Estimates for ideal, clean interfaces

Crystal  Theory  Remark  Result
PdSi(111) on Ti3B4(001)  estimated r2SCAN+rVV10  -  ideal work of separation (W_sep) 3.31 J m⁻²
Cmcm ZrSi2(001) on P-3m1 BaMg2Bi2(10-11)  estimated r2SCAN+rVV10  this method failed a lab check: work of separation  ideal work of separation (W_sep) 0.9 J m⁻²
CdP2(010) on Zr3GeO8(001)  estimated r2SCAN+rVV10  -  ideal work of separation (W_sep) 0.64 J m⁻²
NbRu(101) on RuB2(100)  estimated r2SCAN+rVV10  -  ideal work of separation (W_sep) 5.18 J m⁻²
Sc2Si2O7(110) on RbAlF4(100)  estimated r2SCAN+rVV10  -  ideal work of separation (W_sep) 0.84 J m⁻²
P63/mmc Ti3SiC2(0001) on Fm-3m ThO2(111)  estimated r2SCAN+rVV10  this method failed a lab check: work of separation  ideal work of separation (W_sep) 2.05 J m⁻²
Fm-3m HfN(100) on P-4m2 InGaSb2(100) [zincblende (110)]  estimated r2SCAN+rVV10  this method failed a lab check: work of separation  ideal work of separation (W_sep) 1.19 J m⁻²
Im-3m Fe(100) on I4/mmm K2MgH4(001)  estimated r2SCAN+rVV10  this method failed a lab check: work of separation  ideal work of separation (W_sep) 0.33 J m⁻²
ZrPtGe(100) on BaO2(001)  estimated r2SCAN+rVV10  this method failed a lab check: work of separation  ideal work of separation (W_sep) 6.9 J m⁻²
cubic TaN(100) on YP(100)  estimated r2SCAN+rVV10  -  ideal work of separation (W_sep) 1.56 J m⁻²
La(111)/Nb2C(01−12) (anti-CdI2 structure) interface  estimated r2SCAN+rVV10  this method has passed no lab check, and failed one on pairs that react  separation work 2.75 J m⁻²
Hf5Ge3(10-10) on Rb2PtS2(001)  estimated r2SCAN+rVV10  this method failed a lab check: work of separation  ideal work of separation (W_sep) 0.45 J m⁻²
Ti3Se4(11-20) on PtGe(001)  estimated r2SCAN+rVV10  -  ideal work of separation (W_sep) 0.88 J m⁻²
Mo2N(001) on Y3Ge5(010)  estimated r2SCAN+rVV10  -  ideal work of separation (W_sep) 2.17 J m⁻²
La10Si8O3(10-10) on SrGa4O7(100)  estimated r2SCAN+rVV10  this method failed a lab check: work of separation  ideal work of separation (W_sep) 2.3 J m⁻²
P6222 TaGe2(10-11) on R-3m TlSbTe2(11-20)  estimated r2SCAN+rVV10  this method failed a lab check: work of separation  ideal work of separation (W_sep) 1.05 J m⁻²
SrS(100) on Bi2Te2S(0001)  estimated r2SCAN+rVV10  -  ideal work of separation (W_sep) 0.34 J m⁻²
P6/mmm LaGa2(0001) on Pm-3m VIr3(110)  estimated r2SCAN+rVV10  -  ideal work of separation (W_sep) 3.95 J m⁻²
LaRh2(100) on Mo(111)  estimated r2SCAN+rVV10  -  ideal work of separation (W_sep) 3.9 J m⁻²
ScB2(11-20) on Cu3Sn(100)  estimated r2SCAN+rVV10  -  ideal work of separation (W_sep) 3.08 J m⁻²
cubic SrZrO3(100) on LuN(100)  estimated r2SCAN+rVV10  -  ideal work of separation (W_sep) 1.45 J m⁻²
CsCl(100) on InGaP2(001) [zincblende (100)]  estimated r2SCAN+rVV10  -  ideal work of separation (W_sep) 0.45 J m⁻²
TlF3(010) on FeSe2(001)  estimated r2SCAN+rVV10  -  ideal work of separation (W_sep) 1.44 J m⁻²
P42/mnm SnO2(101) on C2/c BiVO4(110)  estimated r2SCAN+rVV10  -  ideal work of separation (W_sep) 1.16 J m⁻²